Properties predicted by machine learning (not simulated directly):

When amorphous Si2Ta2O9 on AlGaAs2 is calculated with ML-r2SCAN with hybrid band edges (remark: a learned potential made the glass; this method failed a lab check), the electron barrier is 0.75 eV.
When amorphous Hf0.2Si0.8O2 on indium phosphide is calculated with ML-r2SCAN with hybrid band edges (remark: a learned potential made the glass; this method failed a lab check), the electron barrier is 4.19 eV.
We ran ML-r2SCAN with hybrid band edges on amorphous ZrN0.36O1.45 on Si3Ge (remark: a learned potential made the glass; this method failed a lab check) and found that its electron barrier is 0.97 eV.
When amorphous Y0.9Nd0.1O1.5 on 4H-SiC is calculated with ML-r2SCAN with hybrid band edges, after melting in r2SCAN (remark: this method failed a lab check; 4f levels left out), the electron barrier is -0.17 eV.
When amorphous Ti0.8Be0.2O1.8 on gallium nitride is calculated with ML-r2SCAN with hybrid band edges (remark: a learned potential made the glass; this method failed a lab check), the electron barrier is 0.67 eV.
When amorphous Ti0.6Er0.4Te1.8 on gallium nitride is calculated with ML-r2SCAN with hybrid band edges (remark: a learned potential made the glass; this method failed a lab check; 4f levels left out), the electron barrier is 0.90 eV.
When amorphous aluminum phosphate on AlGaAs2 is calculated with ML-r2SCAN with hybrid band edges (remark: a learned potential made the glass; this method failed a lab check), the electron barrier is 2.78 eV.
We ran ML-r2SCAN with hybrid band edges on amorphous Al0.7Hf0.3O1.2N0.3 on 1L-WSe2 (remark: a learned potential made the glass; this method failed a lab check) and found that its electron barrier is 1.38 eV.
We ran ML-r2SCAN with hybrid band edges on amorphous Be0.6Ga0.4O1.2 on SiGe (remark: a learned potential made the glass; this method failed a lab check) and found that its electron barrier is 1.27 eV.
We ran ML-r2SCAN with hybrid band edges on amorphous Ti0.5Zr0.5O1.71N0.19 on 1L-MoSe2 (remark: a learned potential made the glass; this method failed a lab check) and found that its electron barrier is 0.53 eV.
When amorphous Zr0.6Y0.4O1.54N0.17 on germanium is calculated with ML-r2SCAN with hybrid band edges (remark: a learned potential made the glass; this method failed a lab check), the electron barrier is 2.10 eV.
We ran ML-r2SCAN with hybrid band edges on amorphous B0.6Al0.4O0.91N0.39 on gallium nitride (remark: a learned potential made the glass; this method failed a lab check) and found that its electron barrier is 3.53 eV.
We ran ML-r2SCAN with hybrid band edges on amorphous Sn0.9Al0.1O1.95 on 4H-SiC (remark: a learned potential made the glass; this method failed a lab check) and found that its electron barrier is -1.85 eV.
When amorphous Nd0.6Pr0.4O1.5 on gallium nitride is calculated with ML-r2SCAN with hybrid band edges (remark: a learned potential made the glass; this method failed a lab check; 4f levels left out), the electron barrier is 1.38 eV.
We ran ML-r2SCAN with hybrid band edges on amorphous P0.7Hf0.3O2.35 on GaN (remark: a learned potential made the glass; this method failed a lab check) and found that its electron barrier is 4.11 eV.
We ran ML-r2SCAN with hybrid band edges on amorphous Sc0.9Nb0.1O1.6 on 4H-SiC (remark: a learned potential made the glass; this method failed a lab check) and found that its electron barrier is 0.26 eV.
When amorphous Y0.9Al0.1O1.09N0.27 on 4H-SiC is calculated with ML-r2SCAN with hybrid band edges (remark: a learned potential made the glass; this method failed a lab check), the electron barrier is -0.06 eV.
We ran ML-r2SCAN with hybrid band edges on amorphous Nb0.6Hf0.4O2.3 on gallium arsenide (remark: a learned potential made the glass; this method failed a lab check) and found that its electron barrier is 0.87 eV.
We ran ML-r2SCAN with hybrid band edges on amorphous Zr0.9Sc0.1O1.95 on 4H-SiC (remark: a learned potential made the glass; this method failed a lab check) and found that its electron barrier is 0.32 eV.
When amorphous Si0.8La0.2O1.16N0.5 on Si is calculated with ML-r2SCAN with hybrid band edges (remark: a learned potential made the glass; this method failed a lab check), the electron barrier is 2.21 eV.
When amorphous Ta0.9Sm0.1O2.4 on 4H-SiC is calculated with ML-r2SCAN with hybrid band edges (remark: a learned potential made the glass; this method failed a lab check; 4f levels left out), the electron barrier is 0.35 eV.
When amorphous Hf0.6Sc0.4O1.8 on 4H-SiC is calculated with ML-r2SCAN with hybrid band edges (remark: a learned potential made the glass; this method failed a lab check), the electron barrier is 0.77 eV.
We ran ML-r2SCAN with hybrid band edges on amorphous Tm0.8Hf0.2O1.6 on 4H-SiC (remark: a learned potential made the glass; this method failed a lab check; 4f levels left out) and found that its electron barrier is 0.20 eV.
We ran ML-r2SCAN with hybrid band edges on amorphous lanthanum titanium trioxide on 1L-MoS2 (remark: a learned potential made the glass; this method failed a lab check) and found that its electron barrier is 2.92 eV.
When amorphous Pt0.6Hf0.4O2 on 4H-SiC is calculated with ML-r2SCAN with hybrid band edges (remark: a learned potential made the glass; this method failed a lab check), the electron barrier is 0.29 eV.
When amorphous La0.9Nd0.1O1.5 on silicon is calculated with ML-r2SCAN with hybrid band edges (remark: a learned potential made the glass; this method failed a lab check; 4f levels left out), the electron barrier is 1.75 eV.
We ran ML-r2SCAN with hybrid band edges on amorphous SiN0.52O1.22 on 1L-WS2 (remark: a learned potential made the glass; this method failed a lab check) and found that its electron barrier is 2.35 eV.
We ran ML-r2SCAN with hybrid band edges on amorphous Nb2O5 on SiGe (remark: a learned potential made the glass; this method failed a lab check) and found that its electron barrier is 0.41 eV.
We ran ML-r2SCAN with hybrid band edges on amorphous Tb0.8Si0.2O1.16N0.29 on GaN (remark: a learned potential made the glass; this method failed a lab check; 4f levels left out) and found that its electron barrier is 1.56 eV.
When amorphous Si0.7Dy0.3O1.59N0.18 on 1L-WS2 is calculated with ML-r2SCAN with hybrid band edges (remark: a learned potential made the glass; this method failed a lab check; 4f levels left out), the electron barrier is 2.38 eV.
We ran ML-r2SCAN with hybrid band edges on amorphous Sc0.8Si0.2O1.6 on germanium (remark: a learned potential made the glass; this method failed a lab check) and found that its electron barrier is 3.02 eV.
When amorphous Nd0.6Ta0.4O1.16N0.5 on Si is calculated with ML-r2SCAN with hybrid band edges (remark: a learned potential made the glass; this method failed a lab check; 4f levels left out), the electron barrier is 1.15 eV.